Task: estimate the ML-DFT (r2SCAN) result for Ba8Bi3SbSe2 (space group C2).
Answer: maximum longitudinal phonon frequency at the Gamma point 144 cm⁻¹

Task: estimate the ML-DFT (r2SCAN) result for Si3As4CO18 (space group P2_1).
Answer: maximum longitudinal phonon frequency at the Gamma point 1347 cm⁻¹

Task: estimate the ML-r²SCAN+rVV10 result for the silver yttrium selenide AgY5Se8 (space group F-43m).
Answer: maximum longitudinal phonon frequency at the Gamma point 243 cm⁻¹

Task: estimate the ML-r²SCAN+rVV10 result for Ba3Sr9Se4S8 (space group R32).
Answer: maximum longitudinal phonon frequency at the Gamma point 271 cm⁻¹

Task: estimate the ML-DFT (r2SCAN) result for Cs6Bi2Mo3S2O13 (space group P-1).
Answer: maximum longitudinal phonon frequency at the Gamma point 910 cm⁻¹

Task: estimate the ML-DFT (r2SCAN) result for the calcium yttrium hafnium selenide CaY2HfSe6 (space group P2_1).
Answer: maximum longitudinal phonon frequency at the Gamma point 261 cm⁻¹

Q: What does ML-DFT (r2SCAN) give for the lithium hafnium manganese nitride Li3Hf6Mn3N11 (space group P2_1/c)?
A: The maximum longitudinal phonon frequency at the Gamma point is 720 cm⁻¹.

Task: estimate the ML-r²SCAN+U result for Fe6O5F7 (space group C2).
Answer: maximum longitudinal phonon frequency at the Gamma point 731 cm⁻¹

Q: What does ML-DFT (r2SCAN) give for the calcium strontium manganese sulfide CaSr2MnS4 (space group I4/mmm)?
A: The maximum longitudinal phonon frequency at the Gamma point is 331 cm⁻¹.

Q: What does ML-r²SCAN+rVV10 give for the rubidium lithium silver chloride Rb4Li3AgCl8 (space group Pc)?
A: The maximum longitudinal phonon frequency at the Gamma point is 401 cm⁻¹.

Task: estimate the ML-r²SCAN+rVV10 result for K3LiZr2Te6 (space group C2/m).
Answer: maximum longitudinal phonon frequency at the Gamma point 240 cm⁻¹

Q: What does ML-DFT (r2SCAN) give for ordered Sr0.2Ba0.8S (space group C2/m)?
A: The maximum longitudinal phonon frequency at the Gamma point is 266 cm⁻¹.

Task: estimate the ML-r²SCAN+rVV10 result for the sodium magnesium bromide Na7Mg3Br13 (space group I4/mcm).
Answer: maximum longitudinal phonon frequency at the Gamma point 320 cm⁻¹

Q: What does ML-r²SCAN+rVV10 give for Ba3AlTe4Br (space group Pnma)?
A: The maximum longitudinal phonon frequency at the Gamma point is 363 cm⁻¹.

Q: What does ML-r²SCAN+U give for the potassium copper iron fluoride KCuFeF6 (space group I-43m)?
A: The maximum longitudinal phonon frequency at the Gamma point is 597 cm⁻¹.

Q: What does ML-r²SCAN+U+rVV10 give for Ni2OF8 (space group P1)?
A: The maximum longitudinal phonon frequency at the Gamma point is 1296 cm⁻¹.

Task: estimate the ML-DFT (r2SCAN) result for K2Rb4MgRu2F14 (space group P21).
Answer: maximum longitudinal phonon frequency at the Gamma point 594 cm⁻¹

Q: What does ML-r²SCAN+rVV10 give for Hg2SO4 (space group P2/c)?
A: The maximum longitudinal phonon frequency at the Gamma point is 1200 cm⁻¹.

Task: estimate the ML-r²SCAN+rVV10 result for the calcium vanadium tungsten sulfide CaV2W4S12 (space group P-31m).
Answer: maximum longitudinal phonon frequency at the Gamma point 443 cm⁻¹

Q: What does ML-DFT (r2SCAN) give for SmAsO4 (space group P2/c)?
A: The maximum longitudinal phonon frequency at the Gamma point is 886 cm⁻¹.

Q: What does ML-r²SCAN+rVV10 give for CaScGaS4 (space group Imma)?
A: The maximum longitudinal phonon frequency at the Gamma point is 407 cm⁻¹.

Task: estimate the ML-r²SCAN+U+rVV10 result for RbCrVI6 (space group P312).
Answer: maximum longitudinal phonon frequency at the Gamma point 235 cm⁻¹

Task: estimate the ML-DFT (r2SCAN) result for MgSeO4 (space group Cmce).
Answer: maximum longitudinal phonon frequency at the Gamma point 997 cm⁻¹

Q: What does ML-DFT (r2SCAN) give for the silver gallium tungsten oxide AgGaW2O8 (space group I-4)?
A: The maximum longitudinal phonon frequency at the Gamma point is 965 cm⁻¹.